Estimated by a model fitted to DFT

CaO₂(001)/cubic CdS(110) | surrogate r²SCAN+rVV10 | interfacial work of separation: 0.4 J/m^2
Ta₅B₆(111)/MgPd(110) | surrogate r²SCAN+rVV10 | interfacial work of separation: 2.9 J/m^2
Fm-3m Rh(111) on Cmcm CaPtO3(010) | surrogate r²SCAN+rVV10 (remark: this method failed a lab check: work of separation) | interfacial work of separation: 1.4 J/m^2
V₃Sb(110)/ferroelectric orthorhombic HfO₂(110) | surrogate r²SCAN+rVV10 (remark: this method failed a lab check: work of separation) | interfacial work of separation: 3.1 J/m^2
Na₃P(10-10)/SrGeTeO₆(0001) | surrogate r²SCAN+rVV10 | interfacial work of separation: 1.3 J/m^2
TaSi₂(10-11)/ScPt(110) | surrogate r²SCAN+rVV10 | interfacial work of separation: 3.2 J/m^2
Im-3m Nb(110) on Fd-3m HfMo2(110) | surrogate r²SCAN+rVV10 | interfacial work of separation: 4.5 J/m^2
Fm-3m SnF3(100) on P4/nmm BiOI(001) | surrogate r²SCAN+rVV10 | interfacial work of separation: 0.2 J/m^2
HoTl(100)/Ru₂Si(010) | surrogate r²SCAN+rVV10 | interfacial work of separation: 3.6 J/m^2
BeS(110)/CsGeI₃(11-20) | surrogate r²SCAN+rVV10 | interfacial work of separation: 0.3 J/m^2
Pa(101)/NbAs(001) | surrogate r²SCAN+rVV10 | interfacial work of separation: 4.6 J/m^2
Hf(0001)/YF₃(010) (β-YF3 structure) | surrogate r²SCAN+rVV10 (remark: this method failed a lab check: a work of adhesion's change between two substrates) | interfacial work of separation: 0.8 J/m^2
ZrAl₃(101)/Nb₃Se₄(10-10) | surrogate r²SCAN+rVV10 | interfacial work of separation: 1.8 J/m^2
PtS(101)/SrMg₂N₂(10-11) | surrogate r²SCAN+rVV10 | interfacial work of separation: 1.3 J/m^2
Fe(110) on MgTiO3(10−14) (ilmenite structure) | surrogate r²SCAN+rVV10 (remark: this method failed a lab check: a work of adhesion's change between two substrates) | interfacial work of separation: 1.7 J/m^2
P63/mmc Ta4AlC3(0001) on R-3c LaCuO3(11-20) | surrogate r²SCAN+rVV10 | interfacial work of separation: 5.4 J/m^2
La₂BiO₂(101)/B₄C(010) | surrogate r²SCAN+rVV10 (remark: this method failed a lab check: work of separation) | interfacial work of separation: 2 J/m^2
I41/amd BaCu2O2(001) on P-3m1 CaMg2Bi2(0001) | surrogate r²SCAN+rVV10 | interfacial work of separation: 1.6 J/m^2
Cmcm La3TaO7(001) on Fm-3m RbF(100) | surrogate r²SCAN+rVV10 | interfacial work of separation: 0.5 J/m^2
Pt(111)/Y₂Si₂O₇(111) (thortveitite structure) | surrogate r²SCAN+rVV10 (remark: this method failed a lab check: a work of adhesion's change between two substrates) | interfacial work of separation: 0.9 J/m^2
YIr₂(110)/Ti₂AlC(0001) | surrogate r²SCAN+rVV10 | interfacial work of separation: 4.9 J/m^2
Cmc21 Ge2ON2(110) on Pbcn MgNb2O6(100) | surrogate r²SCAN+rVV10 | interfacial work of separation: 1.7 J/m^2
Pd(001)/MgWO₄(−111) (wolframite structure) | surrogate r²SCAN+rVV10 (remark: this method failed a lab check: a work of adhesion's change between two substrates) | interfacial work of separation: 0.9 J/m^2
P-62m Pt2Ge(10-10) on Pm-3m MgAg(110) | surrogate r²SCAN+rVV10 | interfacial work of separation: 2.8 J/m^2
HfS₂(0001)/RuAs₂(010) | surrogate r²SCAN+rVV10 | interfacial work of separation: 0.4 J/m^2
Pb(111)/TiAl-terminated Ti₃AlN(001) (antiperovskite structure) | surrogate r²SCAN+rVV10 (remark: this method has passed no lab check, and failed one on pairs that react) | interfacial work of separation: 1.6 J/m^2
Fd-3m LaRh2(100) on Fm-3m LiBr(110) | surrogate r²SCAN+rVV10 (remark: this method failed a lab check: work of separation) | interfacial work of separation: 0.7 J/m^2
HfRu(111)/Ga₂Se₃(010) | surrogate r²SCAN+rVV10 (remark: this method failed a lab check: work of separation) | interfacial work of separation: 2.6 J/m^2
Pbca ZnAs(100) on Pnma MoO3(100) | surrogate r²SCAN+rVV10 | interfacial work of separation: 0.5 J/m^2
Al(100)/BaTe(100) | surrogate r²SCAN+rVV10 (remark: this method failed a lab check: work of separation) | interfacial work of separation: 0.5 J/m^2
Nb(110) on Mo2C(110) (ζ-Fe2N structure) | surrogate r²SCAN+rVV10 (remark: this method has passed no lab check, and failed one on pairs that react) | interfacial work of separation: 4.5 J/m^2
Sb₂Te(0001)/PdHg(101) | surrogate r²SCAN+rVV10 | interfacial work of separation: 1 J/m^2